Estimates, from a fitted model

# ML-estimated band gap [eV]
RbH<sub>2</sub>(BrO<sub>3</sub>)<sub>3</sub> | 5.15
Pr<sub>0.02</sub>Ce<sub>0.98</sub>Be<sub>3</sub>P<sub>3</sub> | 0.44
Ho<sub>0.05</sub>Sc<sub>0.95</sub>NiSb | 0.25
ScCr<sub>4</sub>BiS<sub>9</sub> | 0.69
Al0.53Sn0.47O2 | 4.71
Ba<sub>2</sub>ScCl<sub>7</sub> | 5.63
TaCsSe<sub>0.24</sub>Te<sub>1.76</sub>O<sub>7</sub> | 3.87
RbInPb3O8 | 2.11
EuGd<sub>2</sub>CuO<sub>5</sub> | 2.46
Na<sub>6</sub>ZnSi<sub>0.08</sub>Sn<sub>1.92</sub> | 0.59
Na<sub>2</sub>MnO<sub>3</sub> | 1.92
S5As3F15 | 4.01
KB<sub>3</sub>P<sub>2</sub>O<sub>10</sub> | 7.81
Li<sub>0.7136</sub>Cu<sub>0.1784</sub>Ga<sub>5.503</sub>Se<sub>7.605</sub> (space group #111) | 2.05
Ba11Os3.5Re0.5O24 | 0.82
In<sub>0.6</sub>Ga<sub>0.4</sub>N | 1.61